K6Ca3Hf6Zr2O22 (space group Cmcm, #63), vacant O site by ML-DD-RSH-CAM (remark: further charges may be stable) → E(0/+) - E_VBM 5.42 eV
VMo2As2S2(20-21) slab (space group P63/mmc, #194) by ML-r²SCAN → electron work function 4.72 eV
amorphous Hf0.44Y0.3Ta0.26O1.98 by ML-r2SCAN+rVV10 (remark: a learned potential made the glass) → elastic modulus (E) 125 GPa
Rb5K2Ag8V5O20 (space group C2, #5), 300 K by ML-r²SCAN → lattice thermal conductivity κ_pure of isotopically pure material 0.57 W/(m·K)
caesium tetrachlorocadmate (space group P2221, #17) by ML-r2SCAN+rVV10 (remark: without LO-TO splitting) → maximum zone-center phonon frequency (no LO-TO splitting) 279 cm⁻¹
ZnHf2O5 (space group Cmcm, #63), B-on-Zn substitution by ML-r2SCAN with HSE06 band edges (remark: further charges may be stable) → E(0/+) - E_VBM 4.86 eV
Ba5Ca3Mg3Zn6Cu15 (space group Pmm2, #25) by ML-r²SCAN → modulus of rigidity (G) 17.7 GPa
interface of CdxMg1−xS (x = 0.0625) with InP on a (001) InP substrate by ML-HSE06 + SOC (remark: this method failed a lab check) → E_c(InP) - E_c(Cd0.0625Mg0.9375S) -0.85 eV
Ca3SnO (110) on an InSb (100) substrate by ML-r2SCAN+rVV10 with HSE06 band edges → E_v(Ca3SnO) - E_v(InSb) 0.63 eV
Ba15SrO4F24 (space group Cm), (24-1) surface by ML-r²SCAN → γ_surf 0.37 J/m^2
K8LiAg7Bi8Cl40(2 1 0) slab (space group C2, #5) by ML-r²SCAN → γ_surf 0.16 J/m^2
double-layer Nb3OsS8 by ML-r2SCAN+rVV10 (remark: this method failed a lab check) → interlayer separation energy 0.359 J/m^2
Nb(110) on Ta3N5(110) (pseudobrookite structure) by ML-r2SCAN+rVV10 with HSE06 band edges → electron injection barrier 0.29 eV
amorphous Ta57Y43 oxide by ML-r2SCAN+rVV10 (remark: a learned potential made the glass) → material density 7.05 g/cc
amorphous Sc0.11Ge0.62Si0.27 by ML-r²SCAN (remark: a learned potential made the glass) → ε(0) 20.0
La2Pt4ZnGe3(1 1 0) slab (space group P-4m2, #115) by ML-r²SCAN → electron work function 3.76 eV